Surrogate-model predictions

SrMg2As2(0001) [P-3m1] on top of MgTiO3(0001) [R-3] by surrogate r2SCAN+rVV10 -> work of separation (WoS) 1.2 J/m²
TmIn3(111) [Pm-3m] on top of PrHg(111) [Pm-3m] by surrogate r2SCAN+rVV10 -> work of separation (WoS) 1.87 J/m²
CdSnP2(110) [I-42d] on top of RbGeI3(110) [Pm-3m] by surrogate r2SCAN+rVV10 -> work of separation (WoS) 0.29 J/m²
PrSF(001) [P4/nmm] on top of GaSb(100) [F-43m] by surrogate r2SCAN+rVV10 -> work of separation (WoS) 0.39 J/m²
Ra(110) [Im-3m] on top of RhSi(110) [P2_13] by surrogate r2SCAN+rVV10 -> work of separation (WoS) 1.83 J/m²
MoGe2(001) [Pnma] on top of YPO4(100) [I4_1/amd] by surrogate r2SCAN+rVV10 (remark: this method failed a lab check: work of separation) -> work of separation (WoS) 1.18 J/m²
Pm-3m BaSnO3(100) on P-3m1 Ac2O3(0001) by surrogate r2SCAN+rVV10 -> work of separation (WoS) 2 J/m²
Ru5Si3(010) [Pbam] on top of Sb2TeSe2(0001) [R3m] by surrogate r2SCAN+rVV10 (remark: this method failed a lab check: work of separation) -> work of separation (WoS) 1.28 J/m²
Ta-terminated TaN(0001) (ε-TaN type) covered by Pt(111) by surrogate r2SCAN+rVV10 (remark: this method has passed no lab check, and failed one on pairs that react) -> interfacial cleavage energy 6.45 J/m²
Mo2N(001) [I4_1/amd] on top of ZrRu(110) [Pm-3m] by surrogate r2SCAN+rVV10 -> work of separation (WoS) 3.69 J/m²
Ti6Ge5(010) [Ibam] on top of TlInS2(10-10) [P6_3/mmc] by surrogate r2SCAN+rVV10 (remark: this method failed a lab check: work of separation) -> work of separation (WoS) 1.16 J/m²
CaCd2Sb2(01-11) [P-3m1] on top of SrMg2Sb2(10-11) [P-3m1] by surrogate r2SCAN+rVV10 -> work of separation (WoS) 0.4 J/m²
Ba3V2O8(0001) [R-3m] on top of Ba5Nb4O15(0001) [P-3m1] by surrogate r2SCAN+rVV10 -> work of separation (WoS) 1.54 J/m²
Fd-3m LaMg2(111) on I41/amd NbBO4(100) by surrogate r2SCAN+rVV10 (remark: this method failed a lab check: work of separation) -> work of separation (WoS) 2.43 J/m²
Ti3InN(100) [Pm-3m] on top of Pd(100) [Fm-3m] by surrogate r2SCAN+rVV10 -> work of separation (WoS) 4.44 J/m²
Pb(100) [Fm-3m] on top of Ir3Si(001) [I4/mcm] by surrogate r2SCAN+rVV10 -> work of separation (WoS) 2.79 J/m²
AgInS2(110) [I-42d] on top of CrN(100) [Fm-3m] by surrogate r2SCAN+rVV10 -> work of separation (WoS) 0.86 J/m²
W2C(010) [Pbcn] on top of Ta5Si3(110) [I4/mcm] by surrogate r2SCAN+rVV10 -> work of separation (WoS) 6.18 J/m²
HoTl(111) [Pm-3m] on top of InSb(111)A [F-43m] by surrogate r2SCAN+rVV10 (remark: this method failed a lab check: work of separation) -> work of separation (WoS) 1.78 J/m²
LiPd(10-11) [P-6m2] on top of Ni3C(10-14) [R-3c] by surrogate r2SCAN+rVV10 -> work of separation (WoS) 3.14 J/m²
Mg(10-11) [P6_3/mmc] on top of NdTe(100) [Fm-3m] by surrogate r2SCAN+rVV10 -> work of separation (WoS) 0.91 J/m²
Fm-3m Ag(110) on P-3m1 CaMg2Sb2(0001) by surrogate r2SCAN+rVV10 (remark: this method failed a lab check: work of separation) -> work of separation (WoS) 1.46 J/m²
Fm-3m NbC(100) on Pm-3m HoRh(100) by surrogate r2SCAN+rVV10 -> work of separation (WoS) 3.19 J/m²
NbTe4(100) [P4/mcc] on top of CdSe(10-10) [P6_3mc] by surrogate r2SCAN+rVV10 (remark: this method failed a lab check: work of separation) -> work of separation (WoS) 0.35 J/m²